About these data: all values are estimated by a machine-learned model of the named method and are neither calculated nor measured. Some random noise has been added.

In the case of Fe(110)/WO3(001) (monoclinic tungsten trioxide structure) with B at an areal density of 9.2 nm^-2 between film and substrate (remark: not checked against measurements), the relaxed adhesion energy (work per area to split the interface, minimized over which surface keeps the impurity) from ML-estimated r2SCAN is 0.9 J/m².
Next is the 1NN complex of a single Zr interstitial with the In_Ge substitutional defect in SiGe (remark: all defects neutral), where ML-estimated HSE06 puts the defect-pair binding energy at 1.6 eV.
ML-estimated HSE06 puts the pair stabilization energy (energy saved by combining two neutral defects into a neutral complex) for a single Ta interstitial in the first coordination shell of the Sr_W substitutional defect in bulk 2H-WSe2 at 2.2 eV.
Next is a single Ru interstitial and the Zn_Si substitutional defect on neighbouring sites in Si2N2O, where ML-estimated HSE06 puts the neutral-pair binding energy at 5.6 eV.
The value we adopt for the ML-estimated r2SCAN interfacial segregation energy of Co at an interstitial site at an interface site in the La2Ni3/Ge(110) stack (remark: an idealized interface) is about -2.3 eV.
If you need the interface segregation energy (lowest-energy interface site minus semiconductor bulk site) for an extra Zr atom between lattice sites placed at the TiPt3 (relaxed from COD 1539263)-on-Si(110) interface (remark: an idealized interface), ML-estimated r2SCAN gives about -2.78 eV.
Evaluating the interstitial-to-cluster binding energy for one Cu atom in an interstitial position trapped by a vacancy with two B on neighbouring lattice sites in Ge (remark: all defects neutral) with ML-estimated HSE06 gives 3.1 eV.
Turning to a single In atom replacing Ge and Ga at a site normally held by Si on neighbouring sites in SiGe (F-43m), the ML-estimated HSE06 association energy (energy released on pairing, with all species neutral) amounts to about 0.4 eV.
The predicted neutral-pair binding energy (positive when the pair is more stable than its separate neutral parts) for the first-neighbour pair formed by F occupying one O site and one Ba atom in place of a host Ga atom in β-Ga2O3, using ML-estimated HSE06, is 4.1 eV.
Evaluating the segregation energy (energy change on moving the dopant from inside the semiconductor to its most stable interface site) for Ge at a site normally held by Si at the Si(001) face beneath a layer of amorphous Sc0.9Hf0.1O1.55 (remark: an idealized interface; a learned potential made the glass) with ML-estimated r2SCAN gives -0.4 eV.
ML-estimated r2SCAN | Ti5Si3 on Ge(001) with substitutional Al at the interface (remark: an idealized interface) | segregation energy (negative when the best interface site is more stable than a site inside the semiconductor) | -0.7 eV
For a single P atom replacing O immediately neighbouring a vacant Zn site in wurtzite ZnO, ML-estimated HSE06 gives the binding energy (energy released when two neutral defects form a neutral pair) as about 3.04 eV.
Note on Zr-ended ZrB2(0001) (aluminium diboride structure) coated with Sr(001), with an amount of H equivalent to 2/3 ML at the boundary (remark: this method has passed no lab check, and failed one on pairs that react): relaxed work of separation (impurity left on the energetically preferred surface) with ML-estimated r2SCAN+rVV10 is 1.3 J/m².
